Surrogate-model predictions

ML-predicted HSE06 gives Ba on Hf's site next to Mo on Hf's site in monoclinic HfO2 in P21/c (remark: shallow levels aren't counted) a charge-state transition level (2+/1+) under the CBM of 4.82 eV.